Approximate values: calculated results with some random noise added.

The entry for scheelite-type SrZnF$_4$ (112)/Ruddlesden-Popper Ba$_2$ZrS$_4$ (110) records the approximate r2SCAN+rVV10 with HSE06 band edges conduction band offset (SrZnF$_4$ relative to Ba$_2$ZrS$_4$) as 1.79 eV.
For rhombohedral KNdTe$_2$ (10-11)/hexagonal CdSe (10-10) (remark: 4f levels left out), the conduction band offset (KNdTe$_2$ relative to CdSe) at the approximate r2SCAN+rVV10 with HSE06 band edges level of theory is 0.7 eV.
Our approximate r2SCAN+rVV10 with HSE06 band edges estimate of the conduction band offset (Sb$_2$S$_3$ relative to YNiBi) for orthorhombic Sb$_2$S$_3$ (100)/cubic YNiBi (110) is 0.10 eV.
Going by approximate r2SCAN+rVV10 with HSE06 band edges, the conduction band offset (BN relative to SiO$_2$) for P63/mmc BN(0001) on I-42d SiO2(101) should be about 0.10 eV.
Property: conduction band offset (KI relative to BaTe$_2$); system: rock-salt KI (110)/tetragonal BaTe$_2$ (112); approximate r2SCAN+rVV10 with HSE06 band edges value: 1.13 eV.
This section concerns hexagonal Si$_3$N$_4$ (0001)/cubic C (111), whose conduction band offset (Si$_3$N$_4$ relative to C) in approximate r2SCAN+rVV10 with HSE06 band edges is about -0.65 eV.
The approximate r2SCAN+rVV10 with HSE06 band edges conduction band offset (Ba$_5$Sb$_4$ relative to ZnIn$_2$Te$_4$) for orthorhombic Ba$_5$Sb$_4$ (100)/defect chalcopyrite ZnIn$_2$Te$_4$ (100) is about 0.2 eV.
The approximate r2SCAN+rVV10 with HSE06 band edges data give the conduction band offset (C relative to SnF$_4$) for Fd-3m C(100) on I4/mmm SnF4(001) as about 4.3 eV.
The table lists the approximate r2SCAN+rVV10 with HSE06 band edges conduction band offset (Bi$_2$Se$_3$O$_{10}$ relative to HfO$_2$) for monoclinic Bi$_2$Se$_3$O$_{10}$ (100)/tetragonal HfO$_2$ (100) as about -1.75 eV.
Within approximate r2SCAN+rVV10 with HSE06 band edges, the conduction band offset (LaNbO$_4$ relative to HfSiO$_4$) for monoclinic LaNbO$_4$ (010)/zircon-type HfSiO$_4$ (110) comes to -0.58 eV.
Evaluating the conduction band offset (K$_2$O relative to Mg$_4$Nb$_2$O$_9$) for cubic K$_2$O (111)/corundum-type Mg$_4$Nb$_2$O$_9$ (0001) with approximate r2SCAN+rVV10 with HSE06 band edges gives about 0.9 eV.
As for cubic ScAuSn (110)/tetragonal Sr$_2$TiO$_4$ (001), the conduction band offset (ScAuSn relative to Sr$_2$TiO$_4$) with approximate r2SCAN+rVV10 with HSE06 band edges comes out at about 0.28 eV.
